Rough figures, taken from calculations and perturbed at random.

For the migration barrier (within the (0 0 1) plane) for Ti migration by the interstitial mechanism in BeO (P63mc, wurtzite, charge +2, unpaired electrons: 2), the approximate r2SCAN value is 1.07 eV.
Within approximate r2SCAN, the migration barrier (in all three dimensions) for S-vacancy-assisted migration of S-site Se in zinc-blende ZnS (F4̄3m, neutral charge state) (remark: The r2SCAN search in 64 sites also met a path whose top is at only about 2.9 eV; The lowest form's or the saddle's largest moves, in the smaller cell and then in HSE06, add up to over 0.8 Å, so HSE06's value is less sure) comes to 3.24 eV.
Q: What is the approximate r2SCAN migration barrier (in all three dimensions) for Ni-vacancy-assisted migration of Ni-site Ta in fluorite-type nickel disilicide (Fm3̄m) (remark: In r2SCAN the search met a form with two or more host atoms on other elements' sites, 1.7 eV under the path's top)? A: about 2.8 eV.
The approximate HSE06 result for the migration barrier (within the (0 0 1) plane) of As diffusing interstitially in bulk 2H-tungsten diselenide (P6₃/mmc, 1+ charge state, unpaired electrons: 2) (remark: r2SCAN's barrier changed by -0.17 eV from the smaller supercell to the larger, so it may not be converged in the cell's size) is 0.02 eV.
The approximate HSE06 functional places the migration barrier (in all three dimensions) for Br diffusing interstitially in bixbyite scandium oxide (Ia3̄, 1- charge state) (remark: In r2SCAN a form with the displaced host atom further from the guest, or the host further rearranged, lies up to 1.2 eV below the lowest compact form) at 1.26 eV.
As for S diffusing interstitially in bixbyite yttrium oxide (Ia3̄, 2+ charge state), the migration barrier (in all three dimensions) with approximate r2SCAN comes out at about 1.28 eV.
For a system consisting of Ar migration by the interstitial mechanism in Al2O3 (R-3c, corundum, charge 0) (remark: The lowest form's or the saddle's largest moves, in the smaller cell and then in HSE06, add up to over 0.8 Å, so HSE06's value is less sure), the approximate HSE06 migration barrier (within the (0 0 1) plane) is 1.0 eV.
Q: What is the approximate HSE06 migration barrier (along [0 0 1]) for Ta diffusing interstitially in polar orthorhombic hafnium oxide (Pca2₁, 5+ charge state)? A: about 2.8 eV.
The approximate r2SCAN result for the migration barrier (within the (0 0 1) plane) of Al-vacancy-assisted migration of Al-site Hf in corundum alumina (R3̄c, 2- charge state) is about 2.31 eV.
For the migration barrier (within the (0 0 1) plane) of Be-vacancy-assisted migration of Be-site Cu in wurtzite beryllium oxide (P6₃mc, 2- charge state, unpaired electrons: 1), approximate r2SCAN yields 1.9 eV.
Applied to vanadium diffusing interstitially in silicon (neutral charge state, unpaired electrons: 1) (remark: If the spin changes on the way, to 5 unpaired electrons, the barrier in r2SCAN could be as low as 1.18 eV; In HSE06 the form with 5 unpaired electrons is 0.09 eV lower, and its own barrier is 1.00 eV; If the spin changes on the way, to 3 unpaired electrons, the barrier in r2SCAN could be as low as 1.38 eV; If the spin changes on the way, to 3 unpaired electrons, the barrier in HSE06 could be as low as 1.12 eV), approximate HSE06 gives the migration barrier (in all three dimensions) as 1.07 eV.
